Estimates from a network trained on simulations (not calculations):

| compound | space group | functional | remark | highest-frequency Γ mode without LO–TO splitting [cm⁻¹] |
|---|---|---|---|---|
| MgInF3 | Pm-3m | ML-DFT-r2SCAN | without LO-TO splitting | 399 |
| Zr2V5Cr2Co21 | P-6m2 | ML-DFT-r2SCAN | without LO-TO splitting | 347 |
| trigonal RaMg2Sb2 | P-3m1, no. 164 | ML-HSEsol | without LO-TO splitting | 239 |
| tetragonal Pb2SiGeO6 | I-4m2, no. 119 | ML-DFT-HSE06 | without LO-TO splitting | 934 |
| trigonal Li2B3O4F3 | P-3c1, no. 165 | ML-DFT-r2SCAN | without LO-TO splitting | 1393 |
| monoclinic K3La2ScSe6 | C2/m, no. 12 | ML-DFT-r2SCAN | without LO-TO splitting | 209 |
| Zn6Cd4Se3S4O3 | P-3 | ML-DFT-r2SCAN | without LO-TO splitting | 544 |
| TlAgMgCdSe4 | P2221 | ML-DFT-r2SCAN | without LO-TO splitting | 284 |
| Ag2HgSnO2S2 | C2 | ML-r2SCAN+rVV10 | without LO-TO splitting | 618 |
| monoclinic ScSb24As7S48 | Cm, no. 8 | ML-DFT-r2SCAN | without LO-TO splitting | 385 |
| orthorhombic LaEu8Y7Cu8Se8S16 | Cmcm, no. 63 | ML-DFT-r2SCAN | without LO-TO splitting | 319 |
| triclinic BaSr4LaTe8Pb2 | P1, no. 1 | ML-DFT-r2SCAN | without LO-TO splitting | 142 |